A fitted model's guesses for possibly hypothetical materials:

Formula; Space group; Case; Method; Remark; Result
β-(Al0.25Ga0.75)2O3/β-Al1.25In0.25Ga0.5O3 interface, strained to β-Al0.25Ga1.75O3 (−201); -; -; an ML model of a dielectric-dependent hybrid + SOC; this method failed a lab check; valence band step from β-Al1.25In0.25Ga0.5O3 to β-Al0.5Ga1.5O3 0.07 eV
InAsP (87.5% P)/InAsSb (6.25% Sb) interface, strained to InP (001); -; -; ML-HSE06 + SOC; this method failed a lab check; valence band step from InAs0.9375Sb0.0625 to InAs0.125P0.875 -0.60 eV
YInAg3Au(10-11) surface; P-31m, no. 162; -; ML-r2SCAN meta-GGA; -; energy of hydrogen adsorption with the regularized-restored SCAN (r²SCAN) functional -0.18 eV
YScUO6; P-31c, no. 163; -; ML-r2SCAN meta-GGA; -; electron effective mass 29 m_e
ZnCdSe (37.5% Zn)/GaAsSb (43.75% Sb) interface, strained to In0.375Al0.625As (001); -; -; ML-HSE06 + SOC; this method failed a lab check; conduction band step from Zn0.375Cd0.625Se to GaAs0.5625Sb0.4375 0.37 eV
Sr2HfReO6; Fm-3m, no. 225; -; ML-r2SCAN+U; -; modulus of rigidity (G) 95 GPa
Ge0.29P0.12Te0.19Se0.4 glass; -; -; ML-r2SCAN meta-GGA; a learned potential made the glass; DC dielectric constant 13.8
In(101) on MgCO3(10−14) (calcite structure); -; -; ML-r2SCAN+rVV10 with HSE06 band edges; -; barrier height ΦBn 2.35 eV
K2Pb3I8(11-20) surface; R-3m, no. 166; -; ML-r2SCAN+rVV10; -; surface energy 0.20 J/m2
La4GeSb3; Cmmm, no. 65; -; ML-r2SCAN meta-GGA; -; resistivity ρ at 300 K 54 μΩ·cm
YAu2InO4(001) surface; C222_1, no. 20; from the bulk band edges; ML-HSE06 hybrid DFT; -; ionization potential (IP) 5.34 eV
Ca2FeH6 (calcium iron hydride); Fm-3m, no. 225; -; ML-r2SCAN+rVV10; -; hole effective mass mp* 23.4 m_e
amorphous Al49Si28Ti23 oxide; -; -; ML-r2SCAN+rVV10; a learned potential made the glass; formation energy -3.14 eV/atom
Zr2NbPd3Rh3N3; Pmmm, no. 47; -; ML-r2SCAN meta-GGA; -; bulk modulus 235 GPa
PbTiO3/Ba0.5Sr0.5Zr0.25Ti0.75O3 interface, strained to Ba0.5Pb0.5TiO3 (001); -; -; an ML model of a dielectric-dependent hybrid + SOC; this method failed a lab check; conduction band step from PbTiO3 to Ba0.5Sr0.5Zr0.25Ti0.75O3 0.07 eV
P-4m2 AlGaAs2(112) [zincblende (110)] on R-3m Sr2NBr(10-14); -; -; ML-r2SCAN+rVV10 with HSE06 band edges; -; valence band step from Sr2NBr to AlGaAs2 0.24 eV